Rough figures, taken from calculations and perturbed at random

Calculations on Ti on Al's site next to Zn on Al's site in alpha-Al2O3 (space group R-3c) with approximate DFT-HSE06 yield a pair binding energy (Ti_Al⁻¹ + Zn_Al⁻¹ ⇌ (Ti_Al–Zn_Al)⁻², energy cost of separating the pair) of -0.43 eV. With approximate DFT-HSE06, we obtain for a vacancy of N next to interstitial H in BN (space group F-43m) (remark: v_N–H_i can rearrange into a lower defect; v_N can rearrange into a lower defect) a pair binding energy (V_N⁺¹ + H_i⁰ ⇌ (V_N–H_i)⁺¹, energy cost of separating the pair) of 4.03 eV.